Estimates, from a fitted model

For each compound: ML-estimated volume modulus [GPa]; ML-estimated fusion temperature [K]; ML-estimated hardness H [gigapascals]; ML-estimated formation enthalpy per atom [eV/atom]; ML-estimated thermal conductivity κ [W/(cm K)]
Sr$_{0.99}$Zn$_{0.01}$O$_{2}$H$_{2}$ (P-3m1, trigonal) | 32.0 990 2.6 -2.00 0.071
Ti$_{2.24}$Ni$_{2}$Al$_{0.76}$ | 153 1484 10 -0.46 0.109
LuNO4 | 90 1191 2.5 -1.75 0.0373
Au$_{2}$B$_{3}$ | 178 1334 9 0.15 0.280
Bi$_{2}$Ce$_{2}$O$_{7}$ | 133 1741 5.8 -2.63 0.0296
Fe$_{0.7}$Te$_{0.3}$ | 60 1173 3.2 -0.07 0.056
CsRe2O6 | 140 1486 9 -1.81 0.0398
CeZn$_{2}$P$_{2}$ (I4/mmm, tetragonal) | 76 1579 4.4 -0.88 0.0284
Sm$_{0.92}$Ho$_{0.08}$CoO$_{2.982}$ | 187 2058 13 -2.62 0.0366
Ni6Ge2.5P0.5 | 176 1318 5.4 -0.33 0.148
MgH$_{2}$TeO$_{5}$ | 77 1095 4.6 -1.63 0.0380
Ca2Co4Mo3Ru3O20 | 118 1403 7.1 -1.79 0.0262
TmAgAs$_{2}$ | 86 1338 2.5 -0.77 0.167
Nd3Sb10Ca3Cr3As | 59 1322 3.2 -0.78 0.0479
Fe3P0.88S0.12 | 158 1353 7.7 -0.34 0.0353
Ir$_{3}$Rh$_{0.5}$Co$_{0.5}$N | 328 1832 7.9 0.14 0.212
HfCo$_{2}$GeSe$_{6}$ | 43.3 1269 3.2 -0.69 0.0169
NiRu$_{2}$Zn$_{10}$ (P4$_{2}$/nnm, tetragonal) | 122 1143 3.7 -0.18 0.188
SrH | 28.7 1086 1.2 -0.42 0.333
YH$_{5}$Mo$_{2}$O$_{8}$ | 71 1001 5.0 -1.85 0.0239
RbCeF$_{4}$ | 52 1308 2.7 -3.97 0.0179
Tm$_{2}$HgS$_{4}$ | 74 1666 2.6 -1.73 0.0175
Zr4Nb2AlC4 | 176 2719 9 -0.88 0.210
B12Fe | 230 1953 24 -0.12 0.378
Al$_{1.88}$Ca$_{0.12}$Cr$_{0.1}$Fe$_{0.47}$Mn$_{2.43}$O$_{12}$Si$_{3}$ | 177 1711 14 -2.91 0.0411
LaRhSe$_{3}$ | 85 1584 3.2 -1.32 0.0156
Cu$_{0.7}$Ag$_{0.3}$CoO$_{2}$ | 185 1687 9 -1.10 0.089
SeN12 | 7.3 201 0.9 0.74 0.0162
IH$_{4}$PO$_{4}$ | 17.3 490 0.9 -1.31 0.0143
Ca$_{2}$FeReS$_{6}$ | 65 1410 3.4 -1.23 0.0186
Cr$_{1.9}$Fe$_{0.1}$N | 254 1928 14 -0.44 0.072
Ba$_{3}$Fe$_{2}$P$_{5}$ | 55 1475 4.2 -0.95 0.0222